Q: What does ML-DFT-r2SCAN give for Pd2AgBi4 (R-3m, #166)?
A: The smallest principal value of unscreened ħω_p is 4.85 eV.

Task: estimate the ML-DFT-r2SCAN result for Mg9Sc8Pt4Au3 (Pmm2, #25).
Answer: smallest principal value of unscreened ħω_p 2.14 eV

Task: estimate the ML-DFT-r2SCAN result for ScTa63N64 (Fm-3m, #225).
Answer: smallest principal value of unscreened ħω_p 5.31 eV

Task: estimate the ML-DFT-r2SCAN result for Eu3Th6Zr2Cu2 (C2/m, #12).
Answer: smallest principal value of unscreened ħω_p 1.75 eV

Q: What does ML-DFT-r2SCAN give for Zr6PdRu (I4/mmm, #139)?
A: The smallest principal value of unscreened ħω_p is 3.22 eV.

Task: estimate the ML-DFT-r2SCAN result for CoRu15Si16 (Fm-3m, #225).
Answer: smallest principal value of unscreened ħω_p 3.52 eV

Task: estimate the ML-DFT-r2SCAN result for Sc3Mo2Cu (P4/mmm, #123).
Answer: smallest principal value of unscreened ħω_p 3.21 eV

Task: estimate the ML-DFT-r2SCAN result for Rh14MgAu (P4/mmm, #123).
Answer: smallest principal value of unscreened ħω_p 4.89 eV